# Estimates from a network trained on simulations for real and hypothetical materials (not first-principles results)

K2HgNiF6 (space group I4/mmm) was studied in ML-r2SCAN meta-GGA, where its mean electron effective mass equals 0.64 m_e.